Surrogate-model predictions

estimated HSE06 gives Be on Ge's site next to S on O's site in alpha-quartz GeO2 in P3121 a binding energy for Be_Ge(-2) + S_O(0) → Be_Ge–S_O(-2) of 0.62 eV.

ML-predicted HSE06 gives Nb on Ga's site next to interstitial N in zinc-blende GaAs a complex binding energy, Nb_Ga(0) + N_i(-1) → Nb_Ga–N_i(-1) of 0.68 eV.

ML-predicted HSE06 gives a complex of I at an O site and a Mn atom occupying an Al site in corundum (Al2O3) a reaction energy gain for I_O(0) + Mn_Al(-1) → I_O–Mn_Al(-1) of 1.88 eV.

surrogate HSE06 gives a nearest-neighbor pair of substitutional oxygen on the arsenic sublattice and a Cd_In substitution in CuAu-I ordered InGaAs2 in P-4m2 (an ordered alloy) an energy gain upon Cd_In(-1) + O_As(+1) → Cd_In–O_As(0) of 0.63 eV.

ML-predicted HSE06 predicts that F-site S with an adjacent F vacancy [0] in orthorhombic YF3 has an activation energy for migration of 1.14 eV.

ML-HSE06 predicts that a complex of a P atom occupying a Hf site and a Fe interstitial in monoclinic HfO2 in P21/c has a neutral binding energy of 1.63 eV.

ML-estimated HSE06 gives Ga on the C sublattice immediately neighbouring the F_i defect in 4H-SiC a Fermi-level-dependent binding energy at the valence band's top of 1.27 eV.

ML-predicted HSE06 gives C migration by the interstitial mechanism in La2O3 in P-3m1 (hexagonal, charge 0) a migration energy of 1.78 eV.

surrogate HSE06 gives a single Li interstitial immediately neighbouring an interstitial F atom in germanium a binding energy in the neutral charge state of 1.3 eV.

ML-estimated HSE06 predicts that a complex of Ge in place of one Zr atom and S substituting for O in HfZrO4 in Pc (an ordered alloy) (remark: shallow levels aren't counted) has a 0/-2 thermodynamic level below the CBM of 1.12 eV.

surrogate HSE06 predicts that a nearest-neighbor pair of a Co_i interstitial and Sn in place of one In atom in bixbyite In2O3 has a binding energy for all-neutral constituents of -0.43 eV.

ML-predicted HSE06 predicts that the Al_Sn substitutional defect as a nearest neighbour of a single Cu interstitial in rutile SnO2 in P42/mnm has an equilibrium binding energy at the valence band's top of 0.94 eV.

ML-predicted HSE06 predicts that a single Li atom replacing Si with Re at a site normally held by Si as its nearest neighbour in Si2N2O in Cmc21 has a binding energy (positive if they attract) (Li_Si(-3) + Re_Si(0) → Li_Si–Re_Si(-3)) of 0.52 eV.

surrogate HSE06 predicts that a complex of Sr on the Si site and Te substituting for N in beta-Si3N4 in P63/m (remark: shallow levels aren't counted) has a depth of the +3/+1 level below the CBM of 5.09 eV.

surrogate HSE06 gives the N interstitial next to the In_Zr substitutional defect in monoclinic ZrO2 a binding energy for all-neutral constituents of 2.46 eV.

ML-estimated HSE06 predicts that substitutional Sn on the Al sublattice beside a Re atom occupying an Al site in wurtzite AlN in P63mc has a binding energy of the neutral pair of 0.92 eV.

ML-predicted HSE06 predicts that the K_i-Li_i pair in diamond cubic Si in Fd-3m has a binding energy (positive if they attract) (K_i(+1) + Li_i(+1) → K_i–Li_i(+2)) of -0.27 eV.

estimated HSE06 predicts that a complex of H at an interstitial site and vanadium at an interstitial site in wurtzite gallium nitride has an association energy (> 0 is attractive) for (H_{i}–vanadium_{i})^3+ from H_{i}^+ + vanadium_{i}^2+ of -0.58 eV.

ML-HSE06 gives the first-neighbour pair formed by a single B atom replacing Hf and the Mg_Hf substitutional defect in hafnon, HfSiO4 (remark: shallow levels aren't counted) a transition level above valence band (-2/-3) of 1.92 eV.

ML-estimated HSE06 gives Na on Ga's site next to Sn on Ga's site in monoclinic Ga2O3 a binding energy with the Fermi level at mid-gap of 0.87 eV.

ML-estimated HSE06 gives Al on W's site next to Be on W's site in bulk 2H-WS2 a complex binding energy, Al_W(-1) + Be_W(-1) → Al_W–Be_W(-2) of 0.35 eV.

estimated r2SCAN predicts that Cu_int with charge +2 in ZnO in P63mc (wurtzite) has an activation energy for migration of 0.53 eV.

ML-estimated r2SCAN predicts that barium migration by the vacancy mechanism in TaC in Fm-3m (rock-salt, on Ta's site, paired with a vacancy of Ta) has an activation energy for migration of 4.98 eV.

estimated HSE06 predicts that a single O vacancy with the Ag_Be substitutional defect as its nearest neighbour in wurtzite BeO in P63mc has a neutral complex dissociation energy of 4.95 eV.